Estimated by a model fitted to DFT

[ML-estimated r2SCAN+rVV10] ZnSnSb2(100)/CdZnTe2(001) [zincblende (100)] junction: ideal work of separation = 0.48 J/m^2
[ML-estimated r2SCAN+rVV10] PtCoO2(0001)/InTe(111) junction: ideal work of separation = 3.06 J/m^2
[ML-estimated r2SCAN+rVV10] Nb(111)/Ni2In3(01-11) junction: ideal work of separation = 3.09 J/m^2
[ML-estimated r2SCAN+rVV10] FeCo(110)/Cu3PSe4(110) junction (remark: this method failed a lab check: work of separation): ideal work of separation = 2.02 J/m^2
[ML-estimated r2SCAN+rVV10] Fe(111)/NdMg2(111) junction: ideal work of separation = 3.04 J/m^2
[ML-estimated r2SCAN+rVV10] P63/mmc Be(0001) on R-3 YI3(0001) (remark: this method failed a lab check: work of separation): ideal work of separation = 0.24 J/m^2
[ML-estimated r2SCAN+rVV10] PtCoO2(11-20)/SrCl2(111) junction (remark: this method failed a lab check: work of separation): ideal work of separation = 0.6 J/m^2
[ML-estimated r2SCAN+rVV10] Pnma BaI2(101) on P21 Te2O5(001): ideal work of separation = 0.59 J/m^2
[ML-estimated r2SCAN+rVV10] Bi(0001) deposited on Ti-terminated Ti3AlC2(0001) (312 MAX type) (remark: this method has passed no lab check, and failed one on pairs that react): ideal work of separation = 2.17 J/m^2
[ML-estimated r2SCAN+rVV10] Pm-3m ScF3(100) on P4/nmm AgLaOS(102): ideal work of separation = 0.64 J/m^2
[ML-estimated r2SCAN+rVV10] MoSi2(001)/Pt2Ge3(001) junction: ideal work of separation = 2.29 J/m^2
[ML-estimated r2SCAN+rVV10] NiB(010)/Ti2N(111) junction: ideal work of separation = 3.84 J/m^2
[ML-estimated r2SCAN+rVV10] BaNbO3(100)/HoRh(111) junction: ideal work of separation = 2.54 J/m^2
[ML-estimated r2SCAN+rVV10] C2/m Ni3Sn4(001) on P63/mcm Mn5Ge3(10-10): ideal work of separation = 2.03 J/m^2
[ML-estimated r2SCAN+rVV10] Cu2ZnSiTe4(001)/Te(10-10) junction: ideal work of separation = 0.4 J/m^2
[ML-estimated r2SCAN+rVV10] YPt2(100)/ZnO(11-20) junction (remark: this method failed a lab check: work of separation): ideal work of separation = 2.56 J/m^2
[ML-estimated r2SCAN+rVV10] Sr(111) deposited on YF3(111) (β-YF3 type) (remark: this method failed a lab check: a work of adhesion's change between two substrates): ideal work of separation = 0.8 J/m^2
[ML-estimated r2SCAN+rVV10] TiRe(111)/cubic ZnS(110) junction (remark: this method failed a lab check: work of separation): ideal work of separation = 2.25 J/m^2
[ML-estimated r2SCAN+rVV10] PdCoO2(01-15)/BaS(100) junction (remark: this method failed a lab check: work of separation): ideal work of separation = 1.15 J/m^2
[ML-estimated r2SCAN+rVV10] Ca(100)/Pt(110) junction: ideal work of separation = 4.17 J/m^2
[ML-estimated r2SCAN+rVV10] Sm(0001)/CuGaS2(101) junction (remark: this method failed a lab check: work of separation): ideal work of separation = 2.54 J/m^2
[ML-estimated r2SCAN+rVV10] P4/mmm FePt(100) on P21/c Pd7Se2(10-1): ideal work of separation = 3.44 J/m^2
[ML-estimated r2SCAN+rVV10] Pm-3m NiAl(110) on Pnma CaZrO3(001) (remark: this method failed a lab check: work of separation): ideal work of separation = 1.36 J/m^2
[ML-estimated r2SCAN+rVV10] Co2AlSi2(11-20)/Mo2C(010) junction: ideal work of separation = 3.85 J/m^2
[ML-estimated r2SCAN+rVV10] PtSi(011)/Ta2C(0001) junction: ideal work of separation = 3.94 J/m^2
[ML-estimated r2SCAN+rVV10] Nb2Se3(10-1)/YNi2(100) junction: ideal work of separation = 1.81 J/m^2
[ML-estimated r2SCAN+rVV10] Na2PtO2(011)/AlGaN2(100) [wurtzite (11-20)] junction: ideal work of separation = 0.74 J/m^2
[ML-estimated r2SCAN+rVV10] Hf3Te2(001)/RuB2(001) junction: ideal work of separation = 1.32 J/m^2
[ML-estimated r2SCAN+rVV10] NiSi(011)/V2AlC(0001) junction: ideal work of separation = 4.27 J/m^2
[ML-estimated r2SCAN+rVV10] Cu6Sn5(100)/AlInAs2(100) [zincblende (110)] junction (remark: this method failed a lab check: work of separation): ideal work of separation = 1.24 J/m^2
[ML-estimated r2SCAN+rVV10] R-3m B6O(0001) on P42/mnm ZnF2(101): ideal work of separation = 2.41 J/m^2
[ML-estimated r2SCAN+rVV10] Ag2BaSnS4(001)/Ba2ZnAs2(010) junction: ideal work of separation = 0.79 J/m^2